Approximate values from a learned model for possibly hypothetical materials (not calculations).

ML-r2SCAN+rVV10 run on antimony telluroiodide (SbTeI) (space group Pnma, orthorhombic), temp. 300 K finished: heat-capacity-weighted anharmonic linewidth (% of frequency) = 2.75
ML-r2SCAN run on Ge2HfO6 (space group C2/c, monoclinic) finished: valence-band density-of-states effective mass = 5.8 m0
ML-r2SCAN+U run on Te3(AsO4)2(O2)4 (space group C2/m) finished: bulk/shear modulus ratio = 1.50
ML-r2SCAN + spin-orbit coupling run on PH4(H2O2)F (space group Pnma) finished: VB spin splitting = 0.00 meV
ML-r2SCAN+rVV10 run on hexagonal ZrNi3(10-11) with a hcp Lu(0001) overlayer finished: work function of Lu minus that of ZrNi3 = -0.92 eV
ML-r2SCAN with HSE06 band edges run on Rh2O3(II)-type gallium oxide, Cl_O defect (remark: further charges may be stable) finished: (+/0) donor level below the conduction band = 0.00 eV
ML-r2SCAN run on CaMg3Au2 (space group Pmc21) finished: volume-normalised absorption cross-section of a small spherical particle in water over 700–1350 nm = 3.29 μm²/μm³
ML-r2SCAN run on Mg4Zn5Au (space group C2/m) finished: longitudinal acoustic velocity = 4.08 km s⁻¹